ML-r²SCAN predicts that Ni2Pd9Pt [P4/mmm] has a shear modulus of 61 GPa.

ML-r2SCAN+rVV10 with HSE06 band edges gives Pm-3m SrTiO3(110) on C2/c Bi2Se3O10(100), fit 3 a valence offset (film less substrate) of 0.8 eV.